Surrogate-model predictions

compound, theory, remark, W_sep [J m-2]
Zn(0001) in contact with Ta2O5(100) (B-type pentoxide type), ML-estimated r²SCAN+rVV10, this method failed a lab check: a work of adhesion's change between two substrates, 0.5
Cmcm Sr2Ta2O7(010) on F-43m BP(110), ML-estimated r²SCAN+rVV10, -, 0.4
C2/m Hf2Te(001) on I4/mcm Ba3SiO5(001), ML-estimated r²SCAN+rVV10, this method failed a lab check: work of separation, 1.3
HfRu(111) deposited on Y2BiO2(101), ML-estimated r²SCAN+rVV10, -, 2.3
CoAl(110) on MoO2(−101) (tugarinovite structure), ML-estimated r²SCAN+rVV10, "this method has passed no lab check, and failed one on pairs that react", 2.1
CaSO4(010) deposited on Na2Se(110), ML-estimated r²SCAN+rVV10, -, 0.4
InPO4(011) deposited on BaI2(100), ML-estimated r²SCAN+rVV10, -, 1.1
AgCoO2(10-10) deposited on CuGaSe2(101), ML-estimated r²SCAN+rVV10, -, 0.8
Hf(0001) in contact with Li2O(111) (antifluorite type), ML-estimated r²SCAN+rVV10, this method failed a lab check: a work of adhesion's change between two substrates, 0.9
ZnGa2O4(110) deposited on Cu2ZnSiTe4(110), ML-estimated r²SCAN+rVV10, -, 0.9
C2/m Lu2Si2O7(110) on Pnna GeAsSe(001), ML-estimated r²SCAN+rVV10, -, 0.3
TaO2(100) deposited on NaCl(100), ML-estimated r²SCAN+rVV10, this method failed a lab check: work of separation, 0.4